# Neural-network predictions for possibly hypothetical materials (not simulated directly)

At the ML-r²SCAN+U level, orthorhombic KCoBr₃·2H₂O [Pcca] shows a hole mass of 3.5 m_e.

At the ML-DFT-r2SCAN level, HfF4 [P21/c] shows a hole mass of 7.0 m_e.

At the ML-DFT-r2SCAN level, triclinic KLa₂VO₆ (potassium lanthanum vanadium oxide) [P1̄] shows a hole mass of 4.8 m_e.

At the ML-r²SCAN+rVV10 level, triclinic SrSb₂F₁₂ [P1̄] shows a hole mass of 20.4 m_e.

At the ML-r²SCAN+rVV10 level, orthorhombic Sc₃AlSe₆ (scandium aluminum selenide) [Cmc2₁] shows a hole mass of 0.70 m_e.

At the ML-r²SCAN+rVV10 level, monoclinic SrGeSe₂ [P2₁/m] shows a hole mass of 0.58 m_e.

At the ML-r²SCAN+rVV10 level, tetragonal Tl₂SeBr₄Cl₂ [I4/mmm] shows a hole mass of 1.53 m_e.

According to ML-r²SCAN+rVV10, TeI3 [C2/m] has a hole mass of 1.10 m_e.

According to ML-r²SCAN+rVV10, triclinic C₁₆H₁₂BrNO [P1̄] has a hole mass of 7.7 m_e.

At the ML-DFT-r2SCAN level, rhombohedral BiTa₃(PO₄)₆ [R3] shows a hole mass of 13.9 m_e.

At the ML-r²SCAN+rVV10 level, CdAs2F10 [Cc] shows a hole mass of 8.0 m_e.

According to ML-r²SCAN+rVV10, monoclinic K₃TaV₂Ag₆Se₁₂ [Pc] has a hole mass of 1.00 m_e.

At the ML-DFT-r2SCAN level, Zr3ZnO4F6 [I-4m2] shows a hole mass of 2.46 m_e.

At the ML-r²SCAN+rVV10 level, orthorhombic Sr₂ZnSnS₅ (strontium zinc tin sulfide) [Cmc2₁] shows a hole mass of 1.28 m_e.

According to an ML model of a calculation of effective masses (r²SCAN on HSE06's structure, without spin-orbit coupling), CH [P-3m1] has a mean hole mass of 1.39 mₑ.

According to ML-r²SCAN+rVV10, SiAgH18C11Cl2 [P41] has a hole mass of 8.1 m_e.

At the ML-DFT-r2SCAN level, monoclinic Na₄ZnSi₂Se₆ [C2] shows a hole mass of 2.14 m_e.

At the ML-r²SCAN+rVV10 level, CdSb2S3Br2 [C2/m] shows a hole mass of 1.22 m_e.

According to ML-DFT-r2SCAN, orthorhombic Hf₃Sc₁₅Ta₂NbN₂₄ [Immm] has a hole mass of 0.59 m_e.

According to ML-r²SCAN+rVV10, triclinic C₁₂H₁₄N₂O₃ [P1̄] has a hole mass of 9.0 m_e.

At the ML-r²SCAN+rVV10 level, LuBiCl6 [R-3] shows a hole mass of 2.34 m_e.

At the ML-DFT-r2SCAN level, tetragonal Zn₂MnSN₄ [I4̄2m] shows a hole mass of 1.25 m_e.

According to ML-r²SCAN+rVV10, triclinic KRbTl₂Cl₄ (potassium rubidium thallium chloride) [P1̄] has a hole mass of 2.46 m_e.

At the ML-r²SCAN+rVV10 level, Sr2AlVGeS8 [P1] shows a hole mass of 3.01 m_e.